formula & space group & case & theory & remark & result \\
\hline
monoclinic Ca6Al2GaGe3N3 & P21/m & for T = 300 K & ML-r2SCAN & - & isotopically pure lattice thermal conductivity 3.0 W/(m K) \\
Mg5SnCl12 & C2/m & - & ML-HSE06 & - & estimated band gap 4.6 eV \\
Ni2ZrO5 & Cmcm & (010) surface & ML-r2SCAN & - & surface energy 0.8 J/m2 \\
amorphous Te80Ga10Nb10 oxide & - & - & ML-r²SCAN+rVV10 & a learned potential made the glass & density 5.4 g/cm³ \\
tetragonal Al3CrPd7Au & P4/mmm & - & ML-r2SCAN & - & bulk modulus 166 GPa \\
face-centered cubic nickel & - & As in dilute solid solution & ML-r2SCAN & - & heat of solution from its element -0.3 eV \\
interface of Al0.375In0.625P with AlAs0.8125P0.125Sb0.0625 on a (001) Si0.75Ge0.25 substrate & - & - & ML-HSE06 with spin–orbit coupling & this method failed a lab check & hole barrier from the first layer into the second -0.2 eV \\
rhombohedral Na4PdO6 & R-3c & interchange of one Pd atom and one Na atom, charge: 0 & ML-r2SCAN & - & energy to exchange two nearby atoms 1.7 eV \\
interface of PbTi0.75Zr0.25O3 with NaSb0.25Nb0.75O3 on a (001) SrTiO3 substrate & - & - & an ML model of a dielectric-dependent hybrid with spin–orbit coupling & this method failed a lab check & electron barrier from the first layer into the second -0.1 eV \\
monoclinic calcium orthovanadate & C2/m & for T = 300 K & ML-r²SCAN+U & - & isotopically pure lattice thermal conductivity 2.3 W/(m K) \\
monoclinic S6H8Br3NO & Cm & - & ML-HSE06 & - & estimated band gap 3.1 eV \\
Al0.6875Ga0.3125As0.3125Sb0.6875/InP0.75Sb0.25 on GaSb(001) & - & - & ML-HSE06 with spin–orbit coupling & this method failed a lab check & electron barrier from the first layer into the second -0.8 eV \\